Machine-learning estimates, not calculations

When Fm-3m Ag(110) on Fm-3m ZrC(100) is calculated with ML-r2SCAN+rVV10, the work of separation is 1.6 J/m².

When hexagonal Mg(10-11) on top of hexagonal ZrB<sub>2</sub>(10-11) is calculated with ML-r2SCAN+rVV10, the work of separation is 2.2 J/m².

We ran ML-r2SCAN+rVV10 on tetragonal Cu<sub>2</sub>ZnSiTe<sub>4</sub>(110) on top of orthorhombic LaYO<sub>3</sub>(001) and found that its work of separation is 0.9 J/m².

We ran ML-r2SCAN+rVV10 on cubic YH<sub>2</sub>(111) on top of cubic ZnS(111)B (remark: this method failed a lab check: work of separation) and found that its work of separation is 1.5 J/m².

We ran ML-r2SCAN+rVV10 on orthorhombic Zr<sub>3</sub>AlN(001) on top of tetragonal Ta<sub>5</sub>Si<sub>3</sub>(211) and found that its work of separation is 3.5 J/m².

When hexagonal AlB<sub>2</sub>(0001) on top of hexagonal ZrNi<sub>3</sub>(10-11) is calculated with ML-r2SCAN+rVV10, the work of separation is 5.1 J/m².

When tetragonal ZrAl<sub>3</sub>(001) on top of fluorite-type PrH<sub>2</sub>(110) is calculated with ML-r2SCAN+rVV10, the work of separation is 1.5 J/m².

We ran ML-r2SCAN+rVV10 on hexagonal PbI<sub>2</sub>(0001) on top of cubic Si(110) and found that its work of separation is 0.3 J/m².